Estimates for ideal, clean interfaces

With ML-estimated r2SCAN+rVV10, we obtain for P4/nmm BaHI(001) on F-43m InSb(100) an interface separation energy of 0.39 J/m^2. Calculations on HfSi₂(001)/GaSb(110) with ML-estimated r2SCAN+rVV10 (remark: this method failed a lab check: work of separation) yield an interface separation energy of 1.13 J/m^2. With ML-estimated r2SCAN+rVV10, we obtain for Re(0001) on ZrSi(111) (remark: this method has passed no lab check, and failed one on pairs that react) a work of interfacial separation per unit area of 3.82 J/m^2. With ML-estimated r2SCAN+rVV10, we obtain for FeRh(110)/RbDyO₂(101̄4) (remark: this method failed a lab check: work of separation) an interface separation energy of 1.3 J/m^2.